# Approximate values from a learned model for materials that may not exist

Within ML-DFT (r2SCAN), osmium dissolved at low concentration in titanium (Ti) in P63/mmc, No. 194 is found to have a solution energy E_sol (elemental solute reference) of -0.43 eV.